ML-r2SCAN+rVV10 gives Mn2CrTe4 (#74) a plasma frequency of 2.3 eV.
ML-r2SCAN, quasi-harmonic to first order predicts that Fr7NaGa8Ge8 (#216) has a mean linear thermal expansion at 300 K by r2SCAN of 21 10⁻⁶/K.
ML-HSE06 hybrid DFT predicts that PbMgO3 (#148) has an estimated band gap of 2.4 eV.
ML-r2SCAN+rVV10 predicts that ML WSSe (S side down) contacted by NiAl(110) has a unrelaxed work of separation of 0.7 J/m².
ML-HSE06 with spin-orbit coupling where it matters, averaged at 300 K, over all directions gives Mg2TaNi3Bi3 (Cc) a mean hole mass in HSE06 of 0.5 mₑ.
an ML model of a learned potential predicts that amorphous Ge-Se-Si-Te (38 at.% Se, 9 at.% Si and 8 at.% Te, balance Ge) has a density of 4.5 g/cm³.
ML-r2SCAN+rVV10 gives amorphous Si84Al16 oxynitride with 38% N (remark: a learned potential made the glass) a formation energy of -2.2 eV/atom.
ML-r2SCAN+rVV10 predicts that amorphous C66Zn24N10 at 2.552 g/cm³ (remark: a learned potential made the glass) has a formation energy of 0.3 eV/atom.
ML-PBEsol+U gives ZnMoO4 (P2/c) a static dielectric constant of 21.
ML-HSE06 with spin–orbit coupling gives Zn0.1875Cd0.8125Te/Hg0.4375Cd0.5625S0.6875Te0.3125 on ZnTe(001) (remark: this method failed a lab check) an electron barrier from the first layer into the second of -1.1 eV.
ML-HSE06 hybrid DFT gives Zr4TiIn3 (I4/mmm) an estimated band gap of 0.0 eV.
ML-HSE06 with spin–orbit coupling predicts that the interface of Cd0.625Zn0.375Se with Zn0.25Cd0.625Mg0.125S (substrate: Si0.53125Ge0.46875(110)) (remark: this method failed a lab check) has an electron barrier from the first layer into the second of 0.1 eV.
ML-HSE06 with spin–orbit coupling gives the interface of In0.125Al0.3125Ga0.5625Sb with Al0.75In0.25As (substrate: In0.25Al0.75As(001)) (remark: this method failed a lab check) a hole barrier from the first layer into the second of 1.4 eV.
ML-r2SCAN on a learned potential's paths gives N migration by the vacancy mechanism in MgZrN2 (P3m1) (charge: -3, path: the easiest) a migration barrier of 2.0 eV.
ML-r2SCAN+rVV10 predicts that RbNaZrGeTe3S4 (#15) has a bulk modulus of 22 GPa.
ML-r2SCAN meta-GGA gives amorphous yttrium tellurium niobium oxide (Y0.56Te0.31Nb0.13O1.785) (remark: a learned potential made the glass) a static dielectric constant of 19.
ML-r2SCAN+rVV10 gives Ac3Co6Cu7As10 (#115) a formation energy of -0.5 eV/atom.
ML-G0W0 with spin-orbit coupling predicts that Ba2InAlSe5 (#36) has an estimated band gap of 2.5 eV.
ML-BEEF-vdW, on RPBE's structures predicts that the SrMgAg3Pd13Pt3 (0 0 1) surface (#12) has an adsorption energy of H by BEEF-vdW of -0.5 eV.
ML-r2SCAN meta-GGA predicts that VRuAlSi (#99) has a formation energy of -0.6 eV/atom.
ML-r2SCAN meta-GGA gives TiAg8S7 (#206) a hole mass of 1.2 m_e.
ML-r2SCAN with HSE06 band edges predicts that C substituting for O in calcium zirconium oxide (#221) (in the growth that favours it most) (remark: further charges may be stable) has a formation energy with Fermi level in mid gap of 2.7 eV.
ML-r2SCAN meta-GGA gives the As4P2O15 (0 0 1) surface (#2) (from the bulk band edges) an ionization energy of 9.4 eV.
ML-r2SCAN meta-GGA predicts that amorphous lead silicon oxide (Pb0.65Si0.35O1.35) (remark: a learned potential made the glass) has a static dielectric constant of 15.